# A fitted model's guesses for known or invented materials

ML-r2SCAN gives a Ni2In3 contact to Ge(111) an interface energy of 0.74 J/m². ML-r2SCAN predicts that Ni3B on GaSb(110) has an interface energy of 0.83 J/m². ML-r2SCAN predicts that a TiZn2 contact to AlAs(110) has an interface energy of 0.85 J/m². ML-r2SCAN gives a Mo3Si contact to ZnS(110) an interface energy of 1.60 J/m².